formula & space group & method & result \\
\hline
Mo₃Co₃ScHf & No. 160 & ML-r2SCAN, quasi-harmonic to first order & mean linear thermal expansion coefficient at room temperature from r2SCAN 7.4 ppm/K \\
AlIn₂FeCoO₇ & No. 186 & ML-r2SCAN+U & average linear thermal expansion coefficient at room temperature 5.8 ppm/K \\
SbBrCl₂ & No. 62 & ML-r2SCAN+rVV10, quasi-harmonic to first order & mean linear thermal expansion coefficient at room temperature from r2SCAN 35.4 ppm/K \\
V₂Sn₃O₈ & No. 15 & ML-r2SCAN, quasi-harmonic to first order & mean linear thermal expansion coefficient at room temperature from r2SCAN 12.1 ppm/K \\
HfTaBC & Cmcm & ML-DFT (r2SCAN) & average linear thermal expansion coefficient at room temperature 5.2 ppm/K \\
Mn2Ni3 & Pmn21 & ML-r2SCAN, quasi-harmonic to first order & mean linear thermal expansion coefficient at room temperature from r2SCAN 12.9 ppm/K \\
SnZnAu₄Sc₂ & No. 166 & ML-r2SCAN+rVV10, quasi-harmonic to first order & mean linear thermal expansion coefficient at room temperature from r2SCAN 16.5 ppm/K \\
ordered In₁.₇₅Ga₀.₂₅Te₃ & No. 15 & ML-DFT (r2SCAN) & average linear thermal expansion coefficient at room temperature 11.1 ppm/K \\
Ta₅Sb₄ & No. 87 & ML-DFT (r2SCAN) & average linear thermal expansion coefficient at room temperature 8.3 ppm/K \\
Ba2Ca3Cr2Mo3O20 & I4mm & ML-r2SCAN, quasi-harmonic to first order & mean linear thermal expansion coefficient at room temperature from r2SCAN 14.6 ppm/K \\
BiAlB₂O₆ & No. 148 & ML-r2SCAN, quasi-harmonic to first order & mean linear thermal expansion coefficient at room temperature from r2SCAN 6.0 ppm/K \\
CoV3Si8 & Pm-3m & ML-r2SCAN, quasi-harmonic to first order & mean linear thermal expansion coefficient at room temperature from r2SCAN 8.3 ppm/K \\
TiFe₃Sc₂ & No. 146 & ML-r2SCAN, quasi-harmonic to first order & mean linear thermal expansion coefficient at room temperature from r2SCAN 9.5 ppm/K \\
Sc2ZrN3 & I4/mmm & ML-r2SCAN, quasi-harmonic to first order & mean linear thermal expansion coefficient at room temperature from r2SCAN 6.9 ppm/K \\
TaCu₆O₁₂ & No. 148 & ML-DFT (r2SCAN) & average linear thermal expansion coefficient at room temperature 9.1 ppm/K \\
Rh₂Sn₈CoGa₄Y₂La & No. 166 & ML-DFT (r2SCAN) & average linear thermal expansion coefficient at room temperature 13.7 ppm/K \\